KCuYbF6 (P21/c) (at a temperature of 300 K) was studied in ML-r2SCAN meta-GGA, where its κ_lat without phonon-isotope scattering equals 1.34 W/(m·K).

the β-Al0.75Ga1.25O3/β-AlIn0.5Ga0.5O3 heterojunction on β-AlIn0.25Ga0.75O3(−201) was studied in an ML model of a dielectric-dependent hybrid+SOC (remark: this method failed a lab check), where its valence band step from the second layer to the first layer equals -0.37 eV.

Zn12Si9Hg8Pt2 (P3) was studied in ML-r2SCAN meta-GGA, where its estimated energy band gap equals 0.00 eV.

Within ML-r²SCAN+rVV10, melt-quenched amorphous Te-O-N (N/(N+O) = 0.61) (remark: a learned potential made the glass) is found to have a ΔEf of -0.38 eV atom⁻¹.